Approximate values: calculated results with some random noise added.

The entry for the (As_C–S_C) defect complex in diamond (C) (remark: As_C–S_C(+3) may not be converged) records the approximate HSE binding energy (energy cost of separating the pair) for (As_C-S_C)³⁺ from As_C⁺ + S_C²⁺ as about -3.09 eV.
In this work, the conduction band discontinuity ΔE_c (positive if higher in In0.25Ga0.75As) for the interface of In0.25Ga0.75As grown on (001) GaAs at the approximate HSE level is about -0.19 eV.
The approximate r²SCAN data give the diffusional activation energy for vacancy-mediated zirconium diffusion on the silver sublattice in Ag as about 1.8 eV.
Applied to the (C_O–Si_Hf) defect complex in o-HfO2 (Pca2_1), approximate HSE gives the binding energy (energy cost of separating the pair) for neutral defects as 1.66 eV.
For the n-SBH of ML PtSe2 contacted by Pt (111) (remark: this method failed a lab check: a barrier's change between two contacts, against spectra), approximate r2SCAN+rVV10 with HSE06 band edges yields about 1.1 eV.
